Calculated results with some random noise added

[approximate HSE06] 4H-SiC [P63mc], complex of oxygen in place of one carbon atom and substitutional phosphorus on the carbon sublattice: binding energy (Fermi level at the conduction band's bottom) = 0.77 eV
[approximate HSE06] argutite (GeO2), N occupying one O site directly beside one N atom in place of a host O atom: binding energy (positive if they attract) (N_O(0) + N_O(+2) → N_O–N_O(+2)) = 2.39 eV
[approximate HSE06] polar orthorhombic HfO2, one O atom in an interstitial position adjacent to one F atom in place of a host O atom (remark: the host may rearrange around F_O–O_i(+2)): association energy for F_O(+1) + O_i(+1) → F_O–O_i(+2) = -0.23 eV
[approximate HSE06] silicon, S_Si-Si_i pair (remark: S_Si–Si_i(0) has rearranged away from the named sites): neutral binding energy = 3.98 eV
[approximate HSE06] baddeleyite (ZrO2), Al substituting for Zr paired with Y at a Zr site (remark: the host may rearrange around Al_Zr–Y_Zr(0)): binding energy in the neutral charge state = 1.8 eV
[approximate HSE06] β-Ga2O3, Al substituting for Ga paired with N on the O sublattice at nearest-neighbour distance: binding energy for all-neutral constituents = -0.02 eV
[approximate HSE06] diamond-cubic Ge, 1NN complex of the Sb_Ge substitutional defect with Sb on the Ge sublattice: E_B (neutral) = -0.08 eV
[approximate HSE06] InGaZnO4 [P2/m], complex of a Ga_Zn substitution and Sn in place of one In atom, an ordered alloy: binding energy when E_F lies at the valence band's top = -0.2 eV
[approximate HSE06] corundum (Al2O3), nearest-neighbour configuration of Mg on the Al sublattice and La occupying one Al site: association energy for La_Al(+1) + Mg_Al(-1) → La_Al–Mg_Al(0) = 0.12 eV
[approximate HSE06] α-SnO [P4/nmm], F on O's site next to Y on Sn's site (remark: F_O–Y_Sn(+2) has rearranged away from the named sites): binding energy of the +2 complex = -0.21 eV
[approximate HSE06] wurtzite AlN, single C atom replacing N directly beside Be at a site normally held by Al (remark: Be_Al–C_N(+6) can rearrange into a lower defect; Be_Al–C_N(+6) may not be converged; C_N(+5) may not be converged): defect-pair binding energy for Be_Al(0) + C_N(+5) + h⁺ → Be_Al–C_N(+6) = 4.23 eV
[approximate HSE06] zinc-blende InP [F-43m], complex of Be replacing an In atom and Si on the In site: fixed-charge binding energy (q = 0) = 0.11 eV
[approximate HSE06] zinc-blende AlAs, Si on the Al sublattice and the Al monovacancy side by side (remark: Si_Al–v_Al can rearrange into a lower defect; v_Al can rearrange into a lower defect): complex binding energy with E_F at the conduction band's bottom = 1.36 eV
[approximate HSE06] rock-salt MgO, B substituting for Mg paired with a F atom occupying an O site (remark: B_Mg–F_O can rearrange into a lower defect): binding energy (positive if they attract) (B_Mg(0) + F_O(+1) → B_Mg–F_O(+1)) = 1.11 eV
[approximate HSE06] α-quartz SiO2, single Zr atom replacing Si immediately neighbouring the F interstitial (remark: Zr_Si–F_i can rearrange into a lower defect; F_i can rearrange into a lower defect): energy gain upon Zr_Si(0) + F_i(0) → Zr_Si–F_i(0) = 0.73 eV
[approximate HSE06] wurtzite GaN [P63mc], Ca on Ga's site next to a vacancy of Ga (remark: the host may rearrange around Ca_Ga–v_Ga(0); Ca_Ga–v_Ga can rearrange into a lower defect): E_B (neutral) = 2.28 eV
[approximate HSE06] zinc-blende GaAs, V_As-V_Ga complex (remark: v_As can rearrange into a lower defect; v_Ga can rearrange into a lower defect): reaction energy gain for v_As(+1) + v_Ga(0) → v_As–v_Ga(+1) = 2.04 eV
[approximate HSE06] zincite (ZnO), substitutional Li on the Zn site directly beside a vacancy left by a missing O atom (remark: a level of Li_Zn(0) may be missing; Li_Zn probably holds its hole too weakly here): binding energy (positive if they attract) (between neutral defects) = 2.53 eV
[approximate HSE06] β-Si3N4, complex of substitutional Al on the Si site and Al occupying one Si site at nearest-neighbour separation: binding energy (positive if they attract) (Fermi level at the conduction band's bottom) = -1.08 eV
[approximate HSE06] HfZrO4 [Pc], nearest-neighbor pair of Y substituting for Zr and Ga at a Hf site, an ordered alloy: energy gain upon Ga_Hf(0) + Y_Zr(0) → Ga_Hf–Y_Zr(0) = 1.33 eV
[approximate HSE06] zinc-blende GaP [F-43m], nearest-neighbour pair of the Ga vacancy and Cd substituting for Ga (remark: Cd_Ga–v_Ga(0) can rearrange into a lower defect; the host may rearrange around Cd_Ga–v_Ga(0); Cd_Ga–v_Ga can rearrange into a lower defect; v_Ga can rearrange into a lower defect): association energy for Cd_Ga(-1) + v_Ga(0) + h⁺ → Cd_Ga–v_Ga(0) = 1.82 eV
[approximate HSE06] c-BN, substitutional C on the B sublattice next to a N vacancy (remark: C_B–v_N(-2) can rearrange into a lower defect; the host may rearrange around C_B–v_N(-2); C_B–v_N can rearrange into a lower defect; v_N can rearrange into a lower defect): stabilization energy of the pair in C_B(-1) + v_N(-1) → C_B–v_N(-2) = 3.16 eV
[approximate HSE06] cubic Y2O3 [Ia-3], N_O substitution beside Hf at an Y site: fixed-charge binding energy (q = -1) = 0.39 eV
[approximate HSE06] zinc-blende CdTe [F-43m], vacant Te site beside substitutional In on the Cd sublattice: energy gain upon In_Cd(+1) + v_Te(+2) → In_Cd–v_Te(+3) = -1.09 eV